Crystal; System; Method; E_surf [J m⁻²]
double perovskite Ca2LaNbO6; (10-1) facet; ML-r2SCAN; 0.99